Rough figures, taken from calculations and perturbed at random

When C occupying one O site with W at a site normally held by Hf as its nearest neighbour in monoclinic HfO2 (P21/c) is calculated with approximate HSE06 (remark: the host may rearrange around C_O–W_Hf(+7); C_O–W_Hf(+7) may not be converged; C_O–W_Hf can rearrange into a lower defect), the stabilization energy of the pair in C_O(+5) + W_Hf(+2) → C_O–W_Hf(+7) is -1.41 eV.